# Values estimated by a neural network for possibly hypothetical materials

We ran ML-r²SCAN and r²SCAN+rVV10 on monoclinic Ba4STe3 [#13] and found that its static dielectric constant is 12.1.
When Sc2Ga4Au3 [C2/m] is calculated with ML-r²SCAN, the plasma frequency is 4.04 eV.
We ran ML-r²SCAN on amorphous Zr85Ta15 (remark: a learned potential made the glass) and found that its formation energy is 0.17 eV/atom.
When tetragonal Cu2PtRh2 [#127] is calculated with ML-r²SCAN, the bulk modulus is 223 GPa.